{"formula": "Bi2 I1 O4 Tm1", "sg": "P4/mmm", "case": "evaluated at temperature T = 300 K", "xc": "ML-r2SCAN", "lattice thermal conductivity without isotope scattering [W/m-K]": 5.5}
{"formula": "H5Ir2C3NO2", "sg": "P1", "case": "evaluated at temperature T = 300 K", "xc": "ML-r2SCAN+rVV10", "lattice thermal conductivity without isotope scattering [W/m-K]": 6.8}
{"formula": "O1 S3 W2", "sg": "P3m1", "case": "evaluated at temperature T = 300 K", "xc": "ML-r2SCAN+rVV10", "lattice thermal conductivity without isotope scattering [W/m-K]": 110}
{"formula": "Cu1 In19 Se29", "sg": "C2", "case": "temperature: 300", "xc": "ML-r2SCAN+rVV10", "mean κ_lat at 300 K with no phonon–isotope scattering (r2SCAN phonon BTE) [W/m-K]": 1.28}
{"formula": "Bi1 Li4 O6 Tl1", "sg": "C2", "case": "evaluated at temperature T = 300 K", "xc": "ML-r2SCAN+U", "lattice thermal conductivity without isotope scattering [W/m-K]": 1.72}
{"formula": "Ge1 Mg2 Sb4 Sn1", "sg": "I-4", "xc": "ML-r2SCAN", "mean κ_lat at 300 K with no phonon–isotope scattering (r2SCAN phonon BTE) [W/m-K]": 8.2}
{"formula": "Tb2ZrO5", "sg": "Pnma", "case": "temperature: 300", "xc": "ML-r2SCAN", "mean κ_lat at 300 K with no phonon–isotope scattering (r2SCAN phonon BTE) [W/m-K]": 6.2}
{"formula": "Be2 Ge1 N4 Sn1", "sg": "P1", "xc": "ML-r2SCAN", "mean κ_lat at 300 K with no phonon–isotope scattering (r2SCAN phonon BTE) [W/m-K]": 33}
{"formula": "Pb2ZrGe4O12", "sg": "P4/nbm", "case": "at 300 K", "xc": "ML-r2SCAN+U", "lattice thermal conductivity without isotope scattering [W/m-K]": 1.60}
{"formula": "Ba3 Be4 O17 Pb2 Ti4", "sg": "C2", "case": "temperature: 300", "xc": "ML-r2SCAN", "mean κ_lat at 300 K with no phonon–isotope scattering (r2SCAN phonon BTE) [W/m-K]": 1.82}
{"formula": "Co1 O7 Pb2 Si2", "sg": "P-421m", "case": "evaluated at temperature T = 300 K", "xc": "ML-r2SCAN+U", "lattice thermal conductivity without isotope scattering [W/m-K]": 1.23}
{"formula": "Hf2 In1 Na1 O6", "sg": "C2/c", "case": "evaluated at temperature T = 300 K", "xc": "ML-r2SCAN", "lattice thermal conductivity without isotope scattering [W/m-K]": 3.24}
{"formula": "Cr2 Na1 O8 Rh1", "sg": "C2/m", "case": "evaluated at temperature T = 300 K", "xc": "ML-r2SCAN", "lattice thermal conductivity without isotope scattering [W/m-K]": 3.2}
{"formula": "Cr1 Mg2 S8 Y3", "sg": "R-3m", "case": "evaluated at temperature T = 300 K", "xc": "ML-r2SCAN", "lattice thermal conductivity without isotope scattering [W/m-K]": 9.0}
{"formula": "Br1 Cl2 F6 V3", "sg": "C2/m", "case": "evaluated at temperature T = 300 K", "xc": "ML-r2SCAN+U", "lattice thermal conductivity without isotope scattering [W/m-K]": 4.5}
{"formula": "In3BP4", "sg": "P-43m", "case": "at 300 K", "xc": "ML-r2SCAN", "lattice thermal conductivity without isotope scattering [W/m-K]": 29.2}
{"formula": "Al1 Cs2 N5 O15", "sg": "P3121", "case": "temperature: 300", "xc": "ML-r2SCAN", "mean κ_lat at 300 K with no phonon–isotope scattering (r2SCAN phonon BTE) [W/m-K]": 0.61}
{"formula": "Ag1 Hg1 In1 S3", "sg": "C2221", "case": "temperature: 300", "xc": "ML-r2SCAN+rVV10", "mean κ_lat at 300 K with no phonon–isotope scattering (r2SCAN phonon BTE) [W/m-K]": 0.42}
{"formula": "Ba1 K1 O6 Pr1 W1", "sg": "F-43m", "case": "evaluated at temperature T = 300 K", "xc": "ML-r2SCAN", "lattice thermal conductivity without isotope scattering [W/m-K]": 1.86}
{"formula": "As1 Ge1 In1 O6", "sg": "P321", "xc": "ML-r2SCAN", "mean κ_lat at 300 K with no phonon–isotope scattering (r2SCAN phonon BTE) [W/m-K]": 12.3}
{"formula": "Co1 La2 O6 Sn1", "sg": "C2/m", "case": "evaluated at temperature T = 300 K", "xc": "ML-r2SCAN+U", "lattice thermal conductivity without isotope scattering [W/m-K]": 3.7}
{"formula": "monoclinic monocalcium gallate", "case": "evaluated at temperature T = 300 K", "xc": "ML-r2SCAN", "lattice thermal conductivity without isotope scattering [W/m-K]": 2.07}
{"formula": "Ba2 In1 Np1 S6", "sg": "P21/c", "case": "evaluated at temperature T = 300 K", "xc": "ML-r2SCAN", "lattice thermal conductivity without isotope scattering [W/m-K]": 1.23}
{"formula": "N2 S3 Y4", "sg": "C2/m", "case": "evaluated at temperature T = 300 K", "xc": "ML-r2SCAN+rVV10", "lattice thermal conductivity without isotope scattering [W/m-K]": 10.0}